A fitted model's guesses (not first-principles results):

Calculations on langasite-type Ga5HfLa3O14 with ML-r²SCAN yield a largest shear piezoelectric strain coefficient of 7.0 pC/N.

Calculations on GeSe [Pnma] with ML-r2SCAN+rVV10 yield an energy difference between the first and second conduction bands of 0.37 eV.

Calculations on AsCsZn [P-6m2] with ML-r2SCAN+rVV10 shifted to the HSE06 gap yield a direct absorption edge (α = 10 μm⁻¹) of 1.94 eV.

Calculations on NiO12Ru2Sr6 [C2/m] with ML-r2SCAN+U and HSE06 yield an electronic zero-frequency reflectivity R(0) of 0.146.

Calculations on Ac3N4Zr2 [Pmm2] with ML-r2SCAN+rVV10 yield a reflectivity at 450 nm of 29.0 %.

Calculations on Be3Mn4Hf3O12Te [P-43n] with ML-r2SCAN+U yield a Debye temperature θD of 390 K.

Calculations on Ta3Ir4Ge [P-6m2] with ML-r²SCAN yield a figure of merit ρ0λ of 13.7 ×10⁻¹⁶ Ω m².

With ML-r2SCAN+U shifted to the HSE06 gap, we obtain for CrFeNi2O4 [P-3m1] an index of refraction at 589 nm for light polarized perpendicular to the c-axis of 2.68.

Calculations on LaMgGaTe4 [I222] with ML-r2SCAN+rVV10 yield a predicted minimum direct band gap with spin-orbit coupling of 0.72 eV.

With ML-r²SCAN, we obtain for Ga2O7Sb2Sr [R32] an e⁻ polaron eff. mass of 3.04 m0.

Calculations on HfTaW2 [P4/mmm] with ML-r²SCAN yield a plasmonic figure of merit −ε′/ε″ at 633 nm of 0.33.

With ML-r2SCAN+rVV10 with HSE06 band edges, we obtain for a Cu(111) contact to Ag3PS4(010) (remark: this method failed a lab check) an EF − Ev at the interface of 1.13 eV.

With ML-r2SCAN+U, we obtain for BeCuO6V2 [Amm2] an E(lowest non-FM order) − E(FM) of -6 meV per magnetic atom.

With ML-r²SCAN, we obtain for PdInF5 [P63/mmc] a Debye temperature θD of 314 K.

With ML-r2SCAN+SOC, we obtain for Be2Cs2F8Sr [R-3m] a SOC-induced valence-band spin splitting of 0.00 meV.

Calculations on Co2RhSn4 [C2/m] with ML-r²SCAN yield a 700–1350 nm absorption cross section per volume of a sphere in water in the small-particle limit of 5.10 μm²/μm³.

With ML-r2SCAN+rVV10 shifted to the HSE06 gap, we obtain for H3NaS5Sb2 [P1] an Abbe number Vd of 8.4.

With ML-HSE, we obtain for Cl6HKV [P1] a predicted minimum direct band gap of 2.33 eV.

Calculations on C14H16N2O6Zn [P21/c] with ML-r2SCAN+rVV10 shifted to the HSE06 gap yield a limiting efficiency of a 0.5-micrometre-thick solar cell based on the direct absorption spectrum of 0.1 %.

With ML-r²SCAN, we obtain for Al6In9N20Sc3Y2 [Pnma] a vibrational contribution to the free energy at 600 K of -35 meV/atom.

With ML-HSE, we obtain for C-site N (NC) in CSi [Pnma] (remark: further charges may be stable) a (+/0) thermodynamic transition level below the conduction band edge of 0.03 eV.

With ML-r²SCAN, we obtain for AgGaO4Zr [Imma] a maximum polar-mode LO frequency ωLO of 694 cm⁻¹.

Calculations on BaF6Mn [P21/c] with ML-r2SCAN+rVV10 yield a site magnetic moment (max.) of 2.41 Bohr magnetons.

Calculations on a TiN(100) contact to Pr2O2S(0001), coincidence cell 2 with ML-r2SCAN+rVV10 with HSE06 band edges (remark: this method failed a lab check; 4f levels left out) yield an EF − Ev at the interface of 3.20 eV.